Estimates, from a fitted model

# ML-estimated band-gap energy [electronvolts]; ML-estimated polycrystalline bulk modulus [GPa]; ML-estimated formation enthalpy [eV/atom]; ML-estimated melting temperature [K]
barium lutetium silver selenide BaLuAgSe3 (Cmcm, #63) | 2.13 50 -1.70 1539
NaLi0.85Au0.15As2S4 (P1) | 1.89 23 -0.64 692
RbCl0.75F0.25 | 8.28 19 -2.36 954
chromium lanthanum copper sulfide CrLaCuS3 | 1.18 77 -1.36 1451
RbSbS2O8 | 4.62 23 -1.67 779
PbZr0.69Ti0.31O3 (P4mm) | 3.66 100 -2.63 1508
zirconium titanium sulfide Zr0.9Ti0.1S3 | 1.81 45 -1.56 1486
CdS12Te4W3 | 1.35 26 -0.36 889